Approximate values: calculated results with some random noise added.

Modelling a B substitutional on Si neighboring H at an interstitial site in sinoite (disilicon dinitride oxide) (remark: B_Si–H_i(-2) is lower with its parts further apart) with approximate r2SCAN, one finds that the metastable (-2/-1) double acceptor level above the valence band is about 3.50 eV.
Note on a N substitutional on O neighboring a Si substitutional on In in bixbyite diindium trioxide (Ia-3): metastable (0/+1) donor level above the valence band with approximate PBE0 is about 2.20 eV.
We consider a C substitutional on O in monoclinic ordered Hf0.5Zr0.5O2 (Pc, modeled as an ordered alloy), for which the approximate r2SCAN metastable (0/+1) donor level above the valence band is 1.98 eV.
Based on approximate HSE06, the metastable (+2/+3) triple donor level above the valence band for an O vacancy neighboring H at an interstitial site in hafnon (hafnium(IV) silicate) is estimated at 3.7 eV.
Entry for a Si-on-N antisite defect neighboring a Si-on-N antisite defect in β-trisilicon tetranitride (P6_3/m): approximate r2SCAN metastable (0/+1) donor level above the valence band = 0.44 eV.
Question: For a C substitutional on O neighboring a Cl substitutional on O in alpha-aluminum(III) oxide (remark: the host may rearrange around C_O–Cl_O(+3)), what is the metastable (+2/+3) triple donor level above the valence band in approximate r2SCAN? Answer: 1.9 eV.
For Sr on Hf's site next to Ta on Hf's site in HfZrO4 (Pc, an ordered alloy), approximate r2SCAN gives the metastable (-1/0) acceptor level above the valence band as 0.1 eV.
Applied to C on Al's site in α-Al2O3 (R-3c) (remark: the host may rearrange around C_Al(-3)), approximate HSE06 gives the metastable (-3/-2) triple acceptor level above the valence band as 5.9 eV.
For reference, the approximate HSE06 metastable (-4/-3) transition level above the valence band for F on O's site next to interstitial H in wurtzite BeO (P63mc) (remark: some electrons of F_O–H_i(-4) may be the host's own; F_O–H_i(-4) may not be converged) is 8.49 eV.
For a S substitutional on P neighboring a P vacancy in indium monophosphide, approximate r2SCAN gives the metastable (+1/+2) double donor level above the valence band as 0.6 eV.
Approximate HSE06 metastable (-1/0) acceptor level above the valence band for a F substitutional on O neighboring an O-on-N antisite defect in sinoite (disilicon dinitride oxide): about 5.7 eV.
Q: What is the approximate PBE0 metastable (-1/0) acceptor level above the valence band for a F substitutional on O in zircon-type ZrSiO4 (remark: the host may rearrange around F_O(-1))? A: 5.09 eV.
In approximate HSE06, the metastable (-1/0) acceptor level above the valence band associated with a Ge substitutional on Al neighboring a Si substitutional on Al in α-aluminum(III) oxide is about 6.83 eV.
Next is a Sn substitutional on Hf in baddeleyite-type hafnium(IV) oxide, where approximate r2SCAN puts the metastable (-1/0) acceptor level above the valence band at about 4.00 eV.
